Values estimated by a neural network for known or invented materials:

ML-r²SCAN with HSE06 band edges run on ZnTe (001) with a Nb3Pt overlayer (remark: this method failed a lab check) finished: Schottky barrier to the conduction band = 1.42 eV
ML-r²SCAN with HSE06 band edges run on Hf2Ga3 on SiGe(110) (remark: this method failed a lab check) finished: Schottky barrier to the conduction band = 0.57 eV
ML-DFT (r2SCAN) run on SrNaS (space group No. 129) finished: formation energy = -1.51 eV atom⁻¹
ML-r²SCAN+rVV10 run on La6Te3PIrS4 (110) surface (space group No. 58) finished: E_vac − E_VBM = 4.07 eV
ML-r²SCAN+rVV10 with HSE06 band edges run on Fm-3m Co(100) on P63mc MgTe(11-20) (remark: this method failed a lab check) finished: Schottky barrier to the conduction band = 1.26 eV
ML-DFT (r2SCAN) run on amorphous Ag43Se57 (remark: a learned potential made the glass) finished: static relative permittivity εr = 21.4
ML-r²SCAN+rVV10 run on Bi9Cd2Al6Mn20Mg3 (space group No. 1) finished: formation energy = -0.03 eV atom⁻¹
ML-r²SCAN with HSE06 band edges run on Zn2SnSiAs4 (space group I-4), Fe on Sn's site, in the growth that favours it most (remark: further charges may be stable) finished: formation energy (EF = Eg/2) = 0.96 eV
ML-DFT (r2SCAN) run on MgEuGe (space group No. 62), neutral V_Ge defect, Ge-rich chemical potentials finished: E_f = 2.74 eV
ML-r²SCAN+rVV10 run on a-Mg6Sb14Se80 (at.%) (remark: a learned potential made the glass) finished: mass per unit volume = 4.57 g/cm3
ML-r²SCAN+rVV10 run on PtO2 (platinum dioxide) (space group No. 164), (0001) slab finished: E_vac − E_VBM = 7.40 eV
ML-DFT (r2SCAN) run on Mg4MnBi2 (space group I4/mcm) finished: modulus of rigidity = 18.6 GPa